Neural-network predictions for known or invented materials (not first-principles results).

crystal & symmetry & theory & estimated band gap [eV] \\
\hline
CsZr8Mn4NiSe8S3 & P-31m & ML-DFT-HSE06 & 0.00 \\
MnC4P4H20Te2 & P-1 & ML-DFT-HSE06 & 2.64 \\
RbNaPbNb6Cl18 & R3 & ML-DFT-HSE06 & 1.61 \\
La5HgTe7AsSe & R3m & ML-DFT-HSE06 & 0.55 \\
MnZrV2O6 & P1 & ML-DFT-HSE06 & 2.53 \\
La11Se8S8 & C2 & ML-DFT-HSE06 & 0.00 \\
Gd(CN2)Cl & P-4m2 & ML-DFT-HSE06 & 4.72 \\
La2Ni4InP3 & P-4m2 & ML-DFT-HSE06 & 0.00 \\